Q: What does ML-r²SCAN give for monoclinic Ga37Co2As36S2 in C2/m, no. 12?
A: The interband ε2 (1.25 eV) is 3.44.

Task: estimate the ML-r2SCAN+rVV10 result for tetragonal nickel telluride (Ni4Te7) in P-42m, no. 111.
Answer: interband ε2 (1.25 eV) 30.3

Q: What does ML-r²SCAN give for tetragonal hafnium tungsten silicide (Hf2WSi2) in P4/mbm, no. 127?
A: The interband ε2 (1.25 eV) is 30.0.

Q: What does ML-r²SCAN give for orthorhombic Ga2Fe14Co7B4Sb2 in Pnma, no. 62?
A: The interband ε2 (1.25 eV) is 32.3.

Q: What does ML-r²SCAN give for orthorhombic PdPtCu4 intermetallic in Cmcm, no. 63?
A: The interband ε2 (1.25 eV) is 29.9.

Q: What does ML-r²SCAN give for trigonal YRh2CuIr2 intermetallic in P-3m1, no. 164?
A: The interband ε2 (1.25 eV) is 47.9.

Q: What does ML-r²SCAN give for La3Y3InNi2 in Immm?
A: The interband ε2 (1.25 eV) is 30.9.

Task: estimate the ML-r²SCAN result for TiTeGeZn in P4mm.
Answer: interband ε2 (1.25 eV) 17.8